# Approximate values from a learned model for possibly hypothetical materials

We ran ML-DFT-r2SCAN on SrZn(SeO4)2 in R-3, rhombohedral (300 K) and found that its phonon thermal diffusivity Dph is 0.53 mm²/s.